Machine-learning estimates, not calculations

ML-estimated r2SCAN predicts that Sc atom at an interstitial site with charge +3 in Al2O3 (θ-phase) has an energy barrier for diffusion (excluding formation) of 1.08 eV.
surrogate HSE06 predicts that interstitial Ru diffusion in HfO2 in P21/c (monoclinic, charge +2) has a diffusion barrier of 3.68 eV.
ML-predicted HSE06 predicts that Ga on As's site next to La on Ga's site in zinc-blende GaAs in F-43m (remark: shallow levels aren't counted) has a (+1/0) level measured from the valence band maximum of 0.22 eV.
estimated r2SCAN gives Ga migration by the vacancy mechanism in Si in Fd-3m (diamond-cubic, on Si's site, paired with a vacancy of Si, charge +1) an activation energy for migration of 1.44 eV.
ML-HSE06 predicts that the In_Zr substitutional defect adjacent to the Mn interstitial in monoclinic ZrO2 in P21/c has a binding energy, neutral complex from neutral partners of 3.39 eV.
ML-HSE06 predicts that Ag on Ga's site next to Ge on Ga's site in hexagonal GaN has a fixed-charge binding energy for Ag_Ga(-1) + Ge_Ga(+1) → Ag_Ga–Ge_Ga(0) of 0.63 eV.
ML-predicted HSE06 gives the 1NN complex of Se on the C sublattice with Te substituting for C in 4H-SiC in P63mc (remark: shallow levels aren't counted) a +4/+2 level, VBM-referenced of 1.57 eV.
ML-predicted HSE06 predicts that fluorine in place of one oxygen atom paired with a beryllium atom at an interstitial site in β-Ga2O3 has a binding energy (positive if they attract) (Fermi level at mid-gap) of -0.79 eV.
estimated HSE06 predicts that a vacancy of Si next to interstitial H in α-quartz SiO2 in P3221 has a binding energy of the neutral pair of 4.84 eV.
ML-estimated HSE06 predicts that Ti on Zr's site next to interstitial H in Hf0.5Zr0.5O2 in hafnia's polar orthorhombic form, with Hf and Zr in alternate (001) planes (remark: shallow levels aren't counted) has a -2/-3 ionization level above the VBM of 5.18 eV.
ML-HSE06 predicts that the Si_Al-W_Al pair in w-AlN has a pair binding energy (Si_Al(+1) + W_Al(+3) → Si_Al–W_Al(+4)) of -1.66 eV.